formula; method; remark; VBM of BiGaO3 relative to CaZrO3 [eV]
BiGaO3/CaZrO3 on SrTiO3(001); an ML model of a dielectric-dependent hybrid with spin–orbit coupling; this method failed a lab check; 1.28